Estimates for ideal, clean interfaces

When CuTe(001)/Ti<sub>5</sub>Al<sub>2</sub>C<sub>3</sub>(0001) is calculated with surrogate r2SCAN+rVV10, the ideal work of separation (W<sub>sep</sub>) is 2.41 J/m2.

We ran surrogate r2SCAN+rVV10 on Pm-3m LuMg(100) on R-3m RbLuSe2(10-14) (remark: this method failed a lab check: work of separation) and found that its ideal work of separation (W<sub>sep</sub>) is 0.89 J/m2.

We ran surrogate r2SCAN+rVV10 on P63/mmc AuSn(0001) on P-3m1 SrMg2As2(0001) (remark: this method failed a lab check: work of separation) and found that its ideal work of separation (W<sub>sep</sub>) is 1.87 J/m2.

When Mo<sub>2</sub>GaC(10-10)/Xe(110) is calculated with surrogate r2SCAN+rVV10 (remark: this method failed a lab check: work of separation), the ideal work of separation (W<sub>sep</sub>) is 0.18 J/m2.